Surrogate-model predictions (not simulated directly).

When Se0.4Ga0.25Sb0.21Ge0.14 glass is calculated with ML-r2SCAN+D3 (remark: a learned potential made the glass), the energy of formation per atom is -0.28 eV per atom. We ran ML-r2SCAN meta-GGA on triclinic Pt3RuP3 (space group P-1, No. 2) and found that its ΔE_f is -0.53 eV per atom. We ran ML-r2SCAN meta-GGA on a (310)-oriented surface of cubic Be3Ba13O16 (space group Im-3m, No. 229) and found that its surface energy is 0.58 J m⁻². When La migration by the vacancy mechanism in LaAu4Ga2Al (space group R-3m) (path: the easiest) is calculated with ML-r2SCAN on a learned potential's paths, the migration energy barrier is 2.45 eV. We ran ML-r2SCAN+rVV10 on orthorhombic GaLaN2 (space group Cmc2_1, No. 36) and found that its elastic shear modulus is 55 GPa. We ran ML-r2SCAN+rVV10 on a (010)-oriented surface of orthorhombic CdAlSbSe (space group Pca2_1, No. 29) and found that its E_vac − E_VBM is 5.19 eV. We ran ML-r2SCAN meta-GGA on Co as a dilute alloying solute in bcc chromium metal and found that its solution enthalpy referenced to the pure solute element is 0.55 eV. When a (101)-oriented surface of triclinic MgCl4·3H2O (space group P-1, No. 2) is calculated with ML-r2SCAN+rVV10, the surface energy is 0.24 J m⁻². When orthorhombic selenium oxydifluoride (space group Pnna, No. 52) is calculated with ML-r2SCAN+rVV10, the valence-band hole effective mass is 2.78 m0. When amorphous Hf0.6Y0.4O1.8/1L WSe2 is calculated with ML-r2SCAN with hybrid band edges (remark: a learned potential made the glass; this method failed a lab check), the conduction band offset (CBO, Hf0.6Y0.4O1.8 relative to WSe2) is 2.14 eV. When La2Zr2O7 (space group Fd-3m) is calculated with ML-r2SCAN, quasi-harmonic to first order, the average linear CTE at 300 K (r2SCAN) is 9.7 ppm/°C. We ran ML-r2SCAN meta-GGA on the (011) surface of Sr2Al12Ag7Pb3Au6 (space group Amm2) and found that its workfunction is 4.03 eV. When amorphous Ti0.8Sr0.2O1.54N0.17 on 4H-SiC is calculated with ML-r2SCAN with hybrid band edges (remark: a learned potential made the glass; this method failed a lab check), the conduction band offset (CBO, Ti0.8Sr0.2O1.54N0.17 relative to 4H-SiC) is -0.49 eV. We ran ML-r2SCAN+rVV10 on monoclinic Li3Sn4S8 (space group C2/m, No. 12) and found that its incompressibility is 50.8 GPa. We ran ML-r2SCAN meta-GGA on trigonal RaTaPO6 (space group P312, No. 149) (remark: without LO-TO splitting) and found that its maximum zone-center phonon frequency (no LO-TO splitting) is 866 cm^-1. We ran ML-r2SCAN meta-GGA on PtAl2 in contact with β-Ga2O3(100) and found that its specific interface energy γ_i is -2.36 J m⁻².